Ba2MgIn8 (space group P4/mmm), neutral Ba vacancy, Ba-rich by ML-r²SCAN => unrelaxed defect formation energy 2.9 eV
Sc2SnC (space group P4mm), neutral C vacancy, C-rich by ML-r²SCAN => unrelaxed defect formation energy 1.7 eV
ScP$_3$ (space group R-3m), neutral phosphorus-site vacancy ($\mathrm{V_{P}}$), P-rich by ML-r²SCAN => unrelaxed defect formation energy 1.7 eV
Ca2InV (space group Cmcm), neutral V vacancy, V-rich by ML-r²SCAN => unrelaxed defect formation energy 1.1 eV
Ag$_2$CuGaF$_7$ (space group C2/c), neutral silver-site vacancy ($\mathrm{V_{Ag}}$), Ag-rich by ML-r²SCAN => unrelaxed defect formation energy 1.3 eV
Sr$_2$Cu$_2$MgO$_2$S$_2$ (space group I4/mmm), neutral oxygen-site vacancy ($\mathrm{V_{O}}$), O-rich by ML-r²SCAN => unrelaxed defect formation energy 6 eV
BaAuP (space group P63/mmc), neutral Au vacancy, Au-rich by ML-r2SCAN+rVV10 => unrelaxed defect formation energy 1.0 eV
LaPt$_2$Sn$_2$ (space group P2$_1$/m), neutral platinum-site vacancy ($\mathrm{V_{Pt}}$), Pt-rich by ML-r²SCAN => unrelaxed defect formation energy 1.6 eV
Er$_4$Ni$_{13}$C$_4$ (space group Cmmm), neutral nickel-site vacancy ($\mathrm{V_{Ni}}$), Ni-rich by ML-r²SCAN => unrelaxed defect formation energy 1.3 eV
Ni$_3$Al$_2$Ge$_3$ (space group P-1), neutral nickel-site vacancy ($\mathrm{V_{Ni}}$), Ni-rich by ML-r²SCAN => unrelaxed defect formation energy 1.2 eV
MgCu$_3$Ti$_4$O$_{12}$ (space group Im-3), neutral magnesium-site vacancy ($\mathrm{V_{Mg}}$), Mg-rich by ML-r²SCAN => unrelaxed defect formation energy 8 eV
Nb$_3$In$_2$N (space group P4$_1$32), neutral indium-site vacancy ($\mathrm{V_{In}}$), In-rich by ML-r²SCAN => unrelaxed defect formation energy 2.1 eV
Zr$_3$Cu$_4$Ge$_4$ (space group Immm), neutral germanium-site vacancy ($\mathrm{V_{Ge}}$), Ge-rich by ML-r²SCAN => unrelaxed defect formation energy 2.3 eV
HfZr$_3$Fe$_8$Si$_8$ (space group P4$_1$22), neutral hafnium-site vacancy ($\mathrm{V_{Hf}}$), Hf-rich by ML-r²SCAN => unrelaxed defect formation energy 3.6 eV
CaSn(PO$_4$)$_2$ (space group C2/m), neutral tin-site vacancy ($\mathrm{V_{Sn}}$), Sn-rich by ML-r²SCAN => unrelaxed defect formation energy 14 eV
Bi$_2$Se$_2$Te (space group R-3m), neutral tellurium-site vacancy ($\mathrm{V_{Te}}$), Te-rich by ML-r2SCAN+rVV10 => unrelaxed defect formation energy 2.4 eV
SrMgGa4O8 (space group Imm2), neutral Sr vacancy, Sr-rich by ML-r²SCAN => unrelaxed defect formation energy 11 eV
cubic perovskite barium iridium trioxide, neutral oxygen-site vacancy ($\mathrm{V_{O}}$), O-rich by ML-r2SCAN+U => unrelaxed defect formation energy 3.5 eV
Sr$_4$NiAu (space group C2/c), neutral nickel-site vacancy ($\mathrm{V_{Ni}}$), Ni-rich by ML-r²SCAN => unrelaxed defect formation energy 0.6 eV
TaFe2Ir (space group P4/mmm), neutral Ir vacancy, Ir-rich by ML-r²SCAN => unrelaxed defect formation energy 3.3 eV
Mo$_3$AlC (space group Pm-3m), neutral carbon-site vacancy ($\mathrm{V_{C}}$), C-rich by ML-r²SCAN => unrelaxed defect formation energy 0.8 eV
GaLa$_3$N$_4$ (space group Cm), neutral lanthanum-site vacancy ($\mathrm{V_{La}}$), La-rich by ML-r²SCAN => unrelaxed defect formation energy 9 eV
TeGe (space group F-43m), neutral germanium-site vacancy ($\mathrm{V_{Ge}}$), Ge-rich by ML-r²SCAN => unrelaxed defect formation energy 0.7 eV
Eu$_3$TaO$_6$ (space group P2$_1$/m), neutral europium-site vacancy ($\mathrm{V_{Eu}}$), Eu-rich by ML-r²SCAN => unrelaxed defect formation energy 5 eV
SrSnO$_3$ (strontium tin oxide) (space group P4mm), neutral oxygen-site vacancy ($\mathrm{V_{O}}$), O-rich by ML-r²SCAN => unrelaxed defect formation energy 4.7 eV
KN$_2$ (space group C2/c), neutral nitrogen-site vacancy ($\mathrm{V_{N}}$), N-rich by ML-r²SCAN => unrelaxed defect formation energy 1.5 eV
ZrTi7N8 (space group Fm-3m), neutral N vacancy, N-rich by ML-r²SCAN => unrelaxed defect formation energy 3.3 eV
Y3Ti3Rh2 (space group Pnma), neutral Rh vacancy, Rh-rich by ML-r²SCAN => unrelaxed defect formation energy 3.5 eV
Be$_5$Ge$_5$Sb$_4$P$_6$ (space group P2), neutral beryllium-site vacancy ($\mathrm{V_{Be}}$), Be-rich by ML-r²SCAN => unrelaxed defect formation energy 2.8 eV
V2IrC (space group P63/mmc), neutral Ir vacancy, Ir-rich by ML-r²SCAN => unrelaxed defect formation energy 3.1 eV
TaCo$_3$ (space group I4/mmm), neutral cobalt-site vacancy ($\mathrm{V_{Co}}$), Co-rich by ML-r²SCAN => unrelaxed defect formation energy 1.8 eV
YbPdP (space group P6$_3$/mmc), neutral phosphorus-site vacancy ($\mathrm{V_{P}}$), P-rich by ML-r²SCAN => unrelaxed defect formation energy 3.1 eV